Estimated by a model fitted to DFT

* P6₃mc MgTe(112̄0) on P4₂/mmc PtS(101): ML-r2SCAN+rVV10 work of separation 0.7 J/m²